Surrogate-model predictions

crystal; theory; remark; W_sep [J m⁻²]
Nb3Te4 (10-10)/Nb5Te4 (110); ML-r2SCAN+rVV10; -; 0.81
Fm-3m Pt(100) on R-3m Sb2Te3(0001); ML-r2SCAN+rVV10; this method failed a lab check: work of separation; 1.88
Pm-3m Cu3Au(111) on P63/mmc Pr(0001); ML-r2SCAN+rVV10; -; 2.66
BaAl2O4 (0001)/tetragonal GeO2 (101); ML-r2SCAN+rVV10; -; 2.01
FeAl3Si2 (001)/Mo2N (001); ML-r2SCAN+rVV10; -; 3.73
Tm (10-11)/RuB2 (110); ML-r2SCAN+rVV10; -; 4.2
Cmcm HfSi2(010) on Fm-3m ThN(100); ML-r2SCAN+rVV10; -; 3.82
P4/nmm PaAs2(001) on Fm-3m TiN(100); ML-r2SCAN+rVV10; -; 0.91
TiW (100) [bcc (100)]/Ge (100); ML-r2SCAN+rVV10; this method failed a lab check: work of separation; 3.4
P-3m1 BaMg2Sb2(0001) on R-3m RbLaS2(10-11); ML-r2SCAN+rVV10; -; 0.59
P-6m2 MoC(10-10) on Pm-3m HoHg(100); ML-r2SCAN+rVV10; -; 3.88
Co2MnSi (111)/NbRu (110); ML-r2SCAN+rVV10; -; 4.73